Surrogate-model predictions

At the ML-estimated HSE06 hybrid DFT level, the iron-manganese pair (Fe_Ga–Mn_Ga) in GaN (remark: shallow levels aren't counted) shows an E(0/−) - E_VBM of 1.59 eV. At the surrogate HSE06 hybrid DFT level, the chromium-lithium pair (Cr_i–Li_i) in baddeleyite-type HfO2 (remark: shallow levels aren't counted) shows an E(3+/2+) - E_VBM of 2.65 eV. At the ML-predicted HSE06 hybrid DFT level, the iodine-fluorine pair (I_O–F_i) in α-quartz SiO2 (remark: shallow levels aren't counted) shows an E(2+/+) - E_VBM of 0.56 eV. According to surrogate HSE06 hybrid DFT, the chlorine-iron pair (Cl_O–Fe_Y) in cubic Y2O3 (remark: shallow levels aren't counted) has an E(2+/+) - E_VBM of 0.7 eV. At the estimated HSE06 hybrid DFT level, the nitrogen-zinc pair (N_O–Zn_Al) in theta-Al2O3 (remark: shallow levels aren't counted) shows an E(4+/3+) - E_VBM of 0.01 eV. According to ML-predicted HSE06 hybrid DFT, the beryllium-iron pair (Be_i–Fe_i) in ordered Hf0.5Zr0.5O2 (Pc) (chemically ordered alloy) (remark: shallow levels aren't counted) has an E(3+/2+) - E_VBM of 3.1 eV. At the ML-HSE06 hybrid DFT level, the indium-copper pair (In_Sn–Cu_i) in cassiterite (SnO2) (remark: shallow levels aren't counted) shows an E(2+/+) - E_VBM of 0.5 eV. At the estimated HSE06 hybrid DFT level, the silicon-potassium pair (Si_C–K_i) in C (Fd-3m) (remark: shallow levels aren't counted) shows an E(+/−) - E_VBM of 5.27 eV.